Estimated by a model fitted to DFT

Crystal	Symmetry	Case	Functional	Remark	Result
C-type Sc2O3	-	substitutional S impurity at the O site paired with a Sc-on-O antisite defect	surrogate HSE06 hybrid DFT	shallow levels aren't counted	Ec − ε(−1/0) 1.24 eV
cubic Y2O3	Ia-3	Zn on Y's site next to a vacancy of Y	ML-predicted HSE06 hybrid DFT	shallow levels aren't counted	Ec − ε(−3/−2) 3.44 eV
2H-MoS2	P63/mmc	In on Mo's site next to interstitial N	ML-estimated HSE06 hybrid DFT	shallow levels aren't counted	Ec − ε(−1/0) 1.28 eV
hexagonal BN	-	substitutional La impurity at the B site paired with a substitutional Y impurity at the B site	surrogate HSE06 hybrid DFT	shallow levels aren't counted	donor ionization energy (0/+1) 3.81 eV
β-Si3N4	P63/m	Li on Si's site next to interstitial C	surrogate HSE06 hybrid DFT	shallow levels aren't counted	Ec − ε(−3/−2) 1.6 eV
4H-SiC	-	substitutional vanadium impurity at the Si site paired with a Be interstitial	estimated HSE06 hybrid DFT	shallow levels aren't counted	Ec − ε(−1/+1) 0.59 eV
zinc-blende BAs	-	substitutional C impurity at the As site paired with a substitutional Cd impurity at the B site	ML-estimated HSE06 hybrid DFT	shallow levels aren't counted	Ec − ε(−1/0) 1.35 eV
zinc-blende CdTe	F-43m	substitutional Zn impurity at the Cd site paired with a N interstitial	estimated HSE06 hybrid DFT	shallow levels aren't counted	donor ionization energy (0/+1) 1.07 eV
wurtzite GaN	P63mc	Se on N's site next to a vacancy of Ga	ML-estimated HSE06 hybrid DFT	shallow levels aren't counted	Ec − ε(−1/0) 1.55 eV
ferroelectric orthorhombic HfO2	-	substitutional Ta impurity at the Hf site paired with a Ni interstitial	estimated HSE06 hybrid DFT	shallow levels aren't counted	Ec − ε(+2/+3) 3.86 eV
anatase TiO2	I4_1/amd	substitutional K impurity at the Ti site paired with a K interstitial	surrogate HSE06 hybrid DFT	shallow levels aren't counted	Ec − ε(−2/0) 2.01 eV
bixbyite In2O3	Ia-3	substitutional Fe impurity at the In site paired with a substitutional Mo impurity at the In site	ML-HSE06 hybrid DFT	shallow levels aren't counted	Ec − ε(+2/+3) 1.38 eV